Estimates, from a fitted model

So the ML-estimated hardness of SmMgCuS3 is 650 HV.

Slide 4: Zr3Mo8 at a glance
ML-estimated nanoindentation hardness: 5.1 gigapascals